Learned estimates of DFT results for real and hypothetical materials (not calculations).

[ML-r²SCAN+rVV10] Y2Te2S (Immm), at 300 kelvin: isotopically pure lattice thermal conductivity = 4.7 W/(m K)
[ML-r²SCAN+rVV10] Ce16H14FeN6S4 (P-1) (remark: without LO-TO splitting): top optical phonon = 1209 cm⁻¹
[ML-OFR2] GaHfAl2 (I2_13): energy of formation = -0.36 eV per atom
[ML-DFT-r2SCAN] Y9Mg8Ni4Pt9 (Immm): plasma frequency = 2.73 eV
[an ML model of a learned potential] 90Sc2O3–10Al2O3 glass (mol%): density = 3.79 g/cm³
[ML-DFT-r2SCAN] ZnIn2Mo3N6 (R3m), neutral N vacancy, N-rich: defect formation energy = 1.25 eV
[ML-r²SCAN with HSE06 band edges] CuInW2O8 (C2/c), W-site vacancy (V_W), under the most favorable growth conditions for the defect (remark: further charges may be stable): formation energy with Fermi level in mid gap = 1.82 eV
[ML-r²SCAN with HSE06's shift] Ge49In10Se31Te10 glass (remark: a learned potential made the glass; this method failed a lab check): predicted Tauc gap = 0.44 eV
[ML-DFT-HSE06] Ca4In2Te5(10-11) slab (R-3m), from the bulk band edges: ionization potential = 3.90 eV
[ML-r²SCAN+rVV10] 30.7Nb2O5–44.4TeO2–24.8TiO2 glass (mol%) (remark: a learned potential made the glass): Young's modulus = 67 GPa
[ML-HSE06 + spin-orbit coupling] junction between In0.75Ga0.25As and Ge0.875Sn0.125, (001) orientation, at the in-plane lattice constant of In0.5Al0.5As (remark: this method failed a lab check): hole barrier from the first layer into the second = -0.55 eV
[ML-DFT-r2SCAN] Nb (Im-3m), dilute Ti impurity: heat of solution from its element = 0.20 eV
[ML-DFT-r2SCAN] largely disordered Tl on amorphous HfSiO4 (remark: a learned potential made the glass): unrelaxed work of separation = 0.27 J/m²
[ML-DFT-r2SCAN] CdSe(0001) contacted by Sm: interface energy = -3.04 J/m²
[ML-r²SCAN with HSE06 band edges] C7H10O5 (P1), N-for-O substitution (N_O), under the most favorable growth conditions for the defect (remark: further charges may be stable): formation energy with Fermi level in mid gap = 1.98 eV
[an ML model of the study of adsorption in HSE06 (starting from r²SCAN's structures)] Mn9Se8S4(0001) slab (P-3m1): adsorption energy of H by HSE06 = 0.18 eV